These calculated values have been blurred a little, so none is exact

Task: estimate the approximate r2SCAN result for the -1 state of the N_O–V_O complex in HfO2 (polar orthorhombic) (remark: The program warned of excitonic_instability at the lowest form or on the highest hop, so an electronic state may not be the lowest; At the highest saddle the closed shell isn't the lowest electronic state; If the spin changes on the way, to 2 unpaired electrons, the barrier in HSE06 could be as low as 3.03 eV).
Answer: long-range migration barrier (along [0 0 1]) 2.72 eV